Approximate values from a learned model for known or invented materials (not simulated directly):

With ML-DFT-HSE06, we obtain for interstitial P in Na3GaP2 (P21/c) (remark: further charges may be stable) a trap level E$_t$ − E$_v$ (0/-1) of 0.95 eV.
With ML-DD-RSH-CAM, we obtain for a Ce-on-Hf substitution in HfCu$_2$Te$_2$Se (No. 12) (remark: further charges may be stable) a trap level E$_t$ − E$_v$ (0/-1) of 0.39 eV.
With ML-DD-RSH-CAM, we obtain for antisite Mn on the Zr sublattice in Pb$_{10}$Mn$_{12}$Zr$_3$Mg$_5$O$_{45}$ (No. 4) (remark: further charges may be stable) a trap level E$_t$ − E$_v$ (0/-1) of 1.36 eV.
With ML-r2SCAN+rVV10 with HSE06 band edges, we obtain for a Ga-on-W substitution in WSe$_2$ (No. 194) (remark: further charges may be stable) a trap level E$_t$ − E$_v$ (0/-1) of 0.53 eV.
Calculations on a Sn-on-Sb substitution in Sb$_2$Te$_2$S (No. 166) with ML-r2SCAN+rVV10 with HSE06 band edges (remark: further charges may be stable) yield a trap level E$_t$ − E$_v$ (0/-1) of 0.00 eV.
With ML-r2SCAN with HSE06 band edges, we obtain for a Ti-on-Mg substitution in Mg$_3$Lu$_2$O$_6$ (No. 12) (remark: further charges may be stable) a trap level E$_t$ − E$_v$ (0/-1) of 5.31 eV.
Calculations on a Cl-on-O substitution in ZnLa$_2$BaO$_5$ (No. 140) with ML-DFT-HSE06 (remark: further charges may be stable) yield a trap level E$_t$ − E$_v$ (0/-1) of 4.55 eV.
Calculations on the point defect Va_As in Rb3KAg2As2 (No. 6) with ML-r2SCAN+rVV10 with HSE06 band edges (remark: further charges may be stable) yield a trap level E$_t$ − E$_v$ (0/-1) of 1.79 eV.
Calculations on a N-on-O substitution in SnBa$_6$Br$_4$O$_{18}$ (No. 166) with ML-r2SCAN with HSE06 band edges (remark: further charges may be stable) yield a trap level E$_t$ − E$_v$ (0/-1) of 2.40 eV.
Calculations on a missing Te atom in CuAl$_2$Te$_6$ (No. 6) with ML-DFT-HSE06 (remark: further charges may be stable) yield a trap level E$_t$ − E$_v$ (0/-1) of 0.65 eV.
Calculations on the H interstitial in leiteite ZnAs$_2$O$_4$ with ML-DD-RSH-CAM (remark: further charges may be stable) yield a trap level E$_t$ − E$_v$ (0/-1) of 4.51 eV.
Calculations on a Br-on-S substitution in PdBaS (No. 198) with ML-r2SCAN with HSE06 band edges (remark: further charges may be stable) yield a trap level E$_t$ − E$_v$ (0/-1) of 1.38 eV.